Crystal, Theory, Remark, Work of separation [J m-2]
Fm3̄m MgS(100) on P4₂/m PdS(110), ML-r²SCAN+rVV10, this method failed a lab check, 0.49
"Pnma YAlO₃(001) on Fd3̄m Si(111), coincidence cell 4", ML-r²SCAN+rVV10, this method failed a lab check, 1.80
Pnna GeAsSe(001) on Ia-3 Ho2O3(100), ML-r²SCAN+rVV10, this method failed a lab check, 0.76
Im3̄m Li(110) on Fm3̄m SrF₂(111), ML-r²SCAN+rVV10, this method failed a lab check, 0.47
Cmcm YGe₃(010) on Fm3̄m NaBr(100), ML-r²SCAN+rVV10, this method failed a lab check, 0.54
Fm3̄m ZrN(100) on P6₃/mmc Ti₃Al(101̄0), ML-r²SCAN+rVV10, this method failed a lab check, 2.88
Pnma Pt₂Ge₃(100) on I4/mcm CuAl₂(110), ML-r²SCAN+rVV10, this method failed a lab check, 2.73
Fm3̄m CaF₂(110) on Pnma BaH₂(001), ML-r²SCAN+rVV10, this method failed a lab check, 0.91
Im-3m Na(110) on R-3m AgScO2(0001), ML-r²SCAN+rVV10, this method failed a lab check, 2.16
P21/c MoO2(010) on Pnma Pt2Ge3(100), ML-r²SCAN+rVV10, this method failed a lab check, 1.24
Pnma NiSi(111) on P6₃/mmc MoS₂(0001), ML-r²SCAN+rVV10, this method failed a lab check, 0.95
Pbcn FeAl₃Si₂(110) on I4̄2d CuBS₂(101), ML-r²SCAN+rVV10, this method failed a lab check, 1.79
P4/nmm ZrSiS(001) on P2₁/m ZrTe₃(001), ML-r²SCAN+rVV10, this method failed a lab check, 0.30
Im-3m V(110) on Pm-3m K3AuO(110), ML-r²SCAN+rVV10, this method failed a lab check, 0.83
Pmmn RuB₂(100) on P2₁ Te₂O₅(001), ML-r²SCAN+rVV10, this method failed a lab check, 1.93
Pm-3m BaZrO3(100) on P-3m1 HfS2(0001), ML-r²SCAN+rVV10, this method failed a lab check, 0.47